Estimated by a model fitted to DFT

ML-r2SCAN+rVV10 run on cubic CsPbF₃(100) grown on cubic RuSi(100) finished: work of separation W_sep = 0.89 J m⁻²